Approximate values: calculated results with some random noise added.

Question: For Sb-doped a-Ti0.50(Si,Ge)0.50/Si0.5Ge0.5 contact sample 7 (dopant on Si site 1, plane 3, coordination: 3 Ge + 1 Si), what is the change in electron Schottky barrier height in approximate r²SCAN (VASP, unrelaxed)? Answer: about -1.0 eV.
The approximate r²SCAN functional places the Q (diffusion) for Cr migration by the vacancy mechanism in Ir (Fm-3m, fcc, on Ir's site, paired with a vacancy of Ir) at about 3.67 eV.
Approximate HSE pair binding energy for neutral pair from neutral constituents (positive if bound) for S on O's site next to interstitial Zn in wurtzite ZnO (P63mc): 0.3 eV.
With the approximate r²SCAN (VASP, relaxed, force limit: 0.01, spin orbit: False) functional, the change in electron Schottky barrier height for substitutional Sb at Ge site 20, coordinated by 7 Ti, 1 Ge and 1 Si, on the film side of the a-Ti0.50(Si,Ge)0.50/Si0.5Ge0.5 interface (wide sample 6) works out to -0.13 eV.
System: monolayer SnS stacked on monolayer MoS2 (remark: this method failed a lab check: barrier for holes); functional: approximate r²SCAN+rVV10 with HSE06 band edges; VBM of the bottom layer relative to the top layer: -1.08 eV.
What does approximate HSE give for the pair binding energy for neutral pair from neutral constituents (positive if bound) of the vacancy-Li pair (v_O–Li_Zn) in ZnO (remark: a level of Li_Zn(0) may be missing; Li_Zn probably holds its hole too weakly here)? about 2.0 eV.
For P on Si's site next to a vacancy of Si in zinc-blende SiGe (F-43m, an ordered alloy) (remark: P_Si–v_Si(-1) can rearrange into a lower defect; P_Si–v_Si can rearrange into a lower defect), the approximate r²SCAN acceptor level (0/-) above Ev is 1.1 eV.
